# Predictions of a model fitted to DFT for known or invented materials (not first-principles results)

CoW23N48 in C2, monoclinic / ML-DFT-r2SCAN / compression modulus: 93 GPa
Al5C3N (10-11) in P6_3/mmc, hexagonal / an ML model of the study of adsorption in HSE06+D4 (starting from r2SCAN+rVV10's structures) / S adsorption energy (HSE06+D4): -1.5 eV
Ba2Hf3Pd2AuIn3 in Imm2 / ML-HSEsol / predicted electronic band gap: 0.0 eV
Pd(001)/PtCoO2(01−12) interface / ML-r2SCAN+rVV10 (remark: this method failed a lab check) / separation work: 2.4 J/m^2
CrB on top of Cd2SeTe(001) / ML-r2SCAN with HSE06 band edges (remark: this method failed a lab check) / ΦBn: 0.0 eV
I-42d SiO2(110) on Pna21 ZnGeN2(010) / ML-r2SCAN+rVV10 with HSE06 band edges / valence band discontinuity ΔEv (positive if higher in SiO2): -2.3 eV
GaAs0.125P0.875/Al0.0625Ga0.9375P0.9375Sb0.0625 on GaP(001) / ML-HSE06+SOC (remark: this method failed a lab check) / valence band discontinuity ΔEv (positive if higher in GaAs0.125P0.875): -0.1 eV
Ga2BiP in I-42d, tetragonal, Ni interstitial (Ni(i)) / an ML model of the study of a defect (r2SCAN+rVV10, against HSE06's band edges) (remark: further charges may be stable) / E_form (mid-gap Fermi level, growth conditions favoring the defect): 2.0 eV
MgPtF6 in R-3, rhombohedral, substitutional S impurity at the F site (S(F)) / ML-DFT-HSE06 (remark: further charges may be stable) / E(+/0) - E_VBM: 1.5 eV
film of ZnTiO3(10-14) on Ba2PbO4(001) / ML-r2SCAN+rVV10 (remark: this method failed a lab check) / ideal work of separation (W_sep): 0.9 J/m^2
Ga2AsP with an amorphous BN0.39O0.91 overlayer / ML-r2SCAN with hybrid band edges (remark: a learned potential made the glass; this method failed a lab check) / ΔEc (B1O0.91N0.39 relative to Ga2AsP): 3.6 eV
film of BaNb2O6(001) on NiAs(10-10) / ML-r2SCAN+rVV10 (remark: this method failed a lab check) / ideal work of separation (W_sep): 0.6 J/m^2
LaZrAl4 (111) in F-43m, cubic / ML-DFT-r2SCAN / surface energy γ: 1.3 J/m^2
S4N2 in P4_2nm, tetragonal, substitutional O impurity at the N site (O(N)) / an ML model of the study of a defect (r2SCAN+rVV10, against HSE06's band edges) (remark: further charges may be stable) / E_form (mid-gap Fermi level, growth conditions favoring the defect): 1.0 eV
Hf9BN10 in Cmmm, (010) surface / ML-DFT (LDA) / E_vac − EF: 2.7 eV
In17Se36Sb in R-3m / ML-DFT-r2SCAN / compression modulus: 30 GPa